Surrogate-model predictions

| Compound | Space group | Case | Functional | Remark | Result |
|---|---|---|---|---|---|
| sapphire (Al2O3) | - | extra Cu atom between lattice sites with a single H interstitial as its nearest neighbour | surrogate HSE06 | shallow levels aren't counted | +4/+3 thermodynamic level below the CBM 7.73 eV |
| NiSi2 | Fm-3m | Sn hopping via vacancies, fluorite-type, on Ni's site, paired with a vacancy of Ni | ML-predicted r2SCAN | - | energy barrier for diffusion (excluding formation) 3.54 eV |
| monoclinic HfO2 | - | nearest-neighbor pair of an extra, interstitial C atom and a Sn_Hf substitution | estimated HSE06 | - | binding energy of the pair in charge state -4 -0.22 eV |
| zinc-blende GaAs | F-43m | Te on As's site next to interstitial N | estimated HSE06 | shallow levels aren't counted | +1/0 thermodynamic level (from VBM) 0.18 eV |